# A fitted model's guesses for known or invented materials (not simulated directly)

ML-r2SCAN+U run on K4U3O10 (Cmmm) finished: electron effective mass m* = 10.1 m₀
ML-r2SCAN+rVV10 run on BiLa2S6Tl3 (C2/m, monoclinic) finished: electron effective mass m* = 0.36 m₀
ML-r2SCAN+rVV10 run on Li2HgSeBr2 (P1) finished: electron effective mass m* = 0.48 m₀
ML-DFT (r2SCAN) run on CuIn2KO4 (P-3m1, trigonal) finished: electron effective mass m* = 0.43 m₀
ML-HSE06 with spin-orbit coupling where it matters, over all directions run on In2MgN4Sn (I-42m, tetragonal) finished: electron effective mass m* = 0.130 m₀
ML-DFT (r2SCAN) run on Be6Ga6Mg3N16Pb3 (P-1, triclinic) finished: electron effective mass m* = 0.255 m₀
ML-r2SCAN+rVV10 run on C17H14ClN3O4 (C2/c, monoclinic) finished: electron effective mass m* = 8.0 m₀
ML-DFT (r2SCAN) run on LaPb3RhSe6 (R-3c, rhombohedral) finished: electron effective mass m* = 0.70 m₀
ML-r2SCAN+U run on Na3Ca2WO6 (C2/m) finished: electron effective mass m* = 5.0 m₀
ML-r2SCAN+rVV10 run on Mg2S3SeTe2Zn4 (P-1, triclinic) finished: electron effective mass m* = 0.207 m₀
ML-DFT (r2SCAN) run on MgTeO4Cl·2H2O (Cmcm, orthorhombic) finished: electron effective mass m* = 3.0 m₀
ML-r2SCAN+rVV10 run on Ag12Bi2P4S3 (P21, monoclinic) finished: electron effective mass m* = 0.31 m₀
ML-DFT (r2SCAN) run on Bi8F6Ti (C2/m, monoclinic) finished: electron effective mass m* = 0.45 m₀
ML-r2SCAN+U run on CuF6O2V2 (C2, monoclinic) finished: electron effective mass m* = 5.3 m₀
ML-r2SCAN+rVV10 run on Sr(OH)Br·4H2O (P-1, triclinic) finished: electron effective mass m* = 0.45 m₀
ML-r2SCAN+rVV10 run on Ba6S2Se4Te6Zr3 (I4/mmm, tetragonal) finished: electron effective mass m* = 0.272 m₀
ML-r2SCAN+rVV10 run on FrEuBr3 (Cmcm) finished: electron effective mass m* = 0.40 m₀
ML-r2SCAN+rVV10 run on NpBr3Cl (Pnn2) finished: electron effective mass m* = 15.9 m₀
ML-DFT (r2SCAN) run on Na6O6OsRb (R-3m, rhombohedral) finished: electron effective mass m* = 15.3 m₀
ML-r2SCAN+rVV10 run on AlIn2Rh7S15 (Amm2) finished: electron effective mass m* = 0.92 m₀
ML-r2SCAN+rVV10 run on C3H9F3P2 (P21) finished: electron effective mass m* = 2.34 m₀
ML-r2SCAN+rVV10 run on Ag2ZnSiTeS3 (Cm) finished: electron effective mass m* = 0.208 m₀
ML-DFT (r2SCAN) run on CrF14PtZr2 (P21, monoclinic) finished: electron effective mass m* = 8.6 m₀
ML-DFT (r2SCAN) run on Co2N4Sr5 (P4/ncc, tetragonal) finished: electron effective mass m* = 2.40 m₀
ML-DFT (r2SCAN) run on As2Cs2F10O (P21/m, monoclinic) finished: electron effective mass m* = 0.94 m₀
ML-DFT (r2SCAN) run on La4InNO10 (Cmc21) finished: electron effective mass m* = 8.5 m₀
ML-DFT (r2SCAN) run on SrSO4 (P21/c) finished: electron effective mass m* = 0.50 m₀
ML-DFT (r2SCAN) run on ordered Sr0.5Ca1.5NBr (Pm, monoclinic) finished: electron effective mass m* = 0.56 m₀
ML-DFT (r2SCAN) run on Na2TaNbO6 (R3) finished: electron effective mass m* = 1.83 m₀
ML-r2SCAN+rVV10 run on Br11HgLiSnTl2 (P2/c, monoclinic) finished: electron effective mass m* = 0.78 m₀
ML-r2SCAN+U run on BaCo2GeO6 (R-3c) finished: electron effective mass m* = 2.76 m₀
ML-r2SCAN+rVV10 run on ClPuS (Pmmn, orthorhombic) finished: electron effective mass m* = 7.9 m₀